Estimated by a model fitted to DFT

| Formula | Method | Remark | Result |
|---|---|---|---|
| CoGa(111) on top of Zr₂N₂S(0001) | ML-r2SCAN+rVV10 | this method failed a lab check: work of separation | work per unit area to separate the interface into two free surfaces 2.37 J m⁻² |
| Pnnm FeP2(001) on F-43m BeS(110) | ML-r2SCAN+rVV10 | - | work per unit area to separate the interface into two free surfaces 1.08 J m⁻² |
| YSb(100) on top of ThRh₃(110) | ML-r2SCAN+rVV10 | - | work per unit area to separate the interface into two free surfaces 2.93 J m⁻² |
| Pm-3m HoHg(111) on Fm-3m Cu(110) | ML-r2SCAN+rVV10 | - | work per unit area to separate the interface into two free surfaces 2.81 J m⁻² |
| Pnma SrTa2O6(001) on Cmc21 HfGeTe4(010) | ML-r2SCAN+rVV10 | - | work per unit area to separate the interface into two free surfaces 0.45 J m⁻² |
| SrMoO₄(001)–Rh(001) interface | ML-r2SCAN+rVV10 | this method failed a lab check: a work of adhesion's change between two substrates | reversible work per unit area to separate the interface into two free surfaces 0.97 J m⁻² |
| HfMo₂(100) on top of Rh(100) | ML-r2SCAN+rVV10 | - | work per unit area to separate the interface into two free surfaces 5.82 J m⁻² |
| NdHg(111) on top of Pd₂Si(112̄1) | ML-r2SCAN+rVV10 | - | work per unit area to separate the interface into two free surfaces 2.51 J m⁻² |
| V₃B₄(001) on top of InGaSb₂(112) [zincblende (110)] | ML-r2SCAN+rVV10 | this method failed a lab check: work of separation | work per unit area to separate the interface into two free surfaces 2.52 J m⁻² |
| P6/mmm HfB2(10-11) on Pnma PtSi(100) | ML-r2SCAN+rVV10 | - | work per unit area to separate the interface into two free surfaces 3.21 J m⁻² |
| Ni₂B(211) on top of β-Co(100) | ML-r2SCAN+rVV10 | - | work per unit area to separate the interface into two free surfaces 4.25 J m⁻² |
| Imma BaAg2(011) on P-6m2 NbN(10-10) | ML-r2SCAN+rVV10 | - | work per unit area to separate the interface into two free surfaces 1.53 J m⁻² |